ML estimates for materials that may not exist (not simulated directly)

| Compound | Space group | Case | Theory | Remark | Result |
|---|---|---|---|---|---|
| MgSe (magnesium selenide) | P63mc, No. 186 | - | ML-r2SCAN+rVV10, quasi-harmonic to first order | - | r²SCAN orientation-averaged coefficient of linear thermal expansion at 300 K 5 ppm/°C |
| Ag3Sn | Fm-3m, No. 225 | - | ML-r2SCAN | - | Drude plasma frequency 7.1 eV |
| GaN–La0.7Ti0.3O1.2N0.3 interface | - | - | ML-r2SCAN with hybrid band edges | a learned potential made the glass; this method failed a lab check | conduction band offset (La0.7Ti0.3O1.2N0.3 relative to GaN) 1.3 eV |
| TiS2 | R-3m | interstitial Be | an ML model of the study of a defect (r2SCAN+rVV10, against HSE06's band edges) | further charges may be stable | defect formation energy at mid-gap under the most favorable growth conditions 0.6 eV |
| C4H14I2O6S2Zn | C2/c, No. 15 | - | ML-r2SCAN+rVV10 | - | rigidity modulus 6 GPa |
| MgCu2 on GaP(001) | - | - | ML-r2SCAN with HSE06 band edges | this method failed a lab check | electron Schottky barrier 1.1 eV |
| YCu3Sb3 | P4/nmm, No. 129 | - | ML-HSE06 | - | estimated VBM–CBM gap 0.0 eV |
| Mg2SrAs2 | P63mc, No. 186 | (10-10) surface | ML-r2SCAN | - | surface energy 0.8 J/m² |
| Sc2ZnB6 | Pmma, No. 51 | - | ML-r2SCAN | - | rigidity modulus 159 GPa |
| B2 HoHg (110)/monoclinic HfS3 (001) | - | - | ML-r2SCAN+rVV10 with HSE06 band edges | this method failed a lab check; 4f levels left out | electron Schottky barrier 0.0 eV |
| monolayer PdS2 on Tl(10-10) | - | - | ML-r2SCAN+rVV10 with HSE06 band edges | this method failed a lab check | electron Schottky barrier 0.4 eV |
| monolayer WSe2–Ta0.9Si0.1O2.45 interface | - | - | ML-r2SCAN with hybrid band edges | a learned potential made the glass; this method failed a lab check | conduction band offset (Ta0.9Si0.1O2.45 relative to WSe2) 0.2 eV |
| Sr2Mg2Zn3Bi2Te10 | P-1, No. 2 | - | ML-HSE06 | - | estimated VBM–CBM gap 1.4 eV |
| non-crystalline Te-Ge-As (18 at.% Ge and 15 at.% As, balance Te) | - | - | ML-r2SCAN+rVV10 | a learned potential made the glass | material density 5.4 g/cm3 |
| Zr8Si4GeTe8As3 | I-4m2 | - | ML-r2SCAN+rVV10 | - | B_0 70 GPa |
| Ga3Al2P3S3 | Pmm2, No. 25 | - | ML-r2SCAN | - | low-frequency dielectric constant 9 |